ML estimates for known or invented materials (not first-principles results):

[ML-r²SCAN] Zr4Al2PtAu4 in No. 51, Al/Au site exchange, charge: 0: energy to exchange two nearby atoms = 0.40 eV
[ML-r²SCAN] Mg5Te3Se2 in No. 119, Mg/Te site exchange, charge: 0: energy to exchange two nearby atoms = 6.57 eV
[ML-r²SCAN] Li35Sc3Bi8Sb2 in P-3m1, Bi and Li on each other's sites, charge: 0: energy to exchange two nearby atoms = 2.30 eV
[ML-r²SCAN+U] Ba2SbP3W2O16 in P-1, Ba and P on each other's sites, charge: 0: energy to exchange two nearby atoms = 5.83 eV